Estimates from a network trained on simulations for materials that may not exist.

When PdCo₂ (Fd3̄m, #227) is calculated with ML-r²SCAN, the ρ·λ is 8.7 ×10⁻¹⁶ Ω m².

We ran ML-r2SCAN+rVV10 and r2SCAN on Al₇Te₁₀ (R32, #155) and found that its largest squared thickness coupling factor is 0.07 %.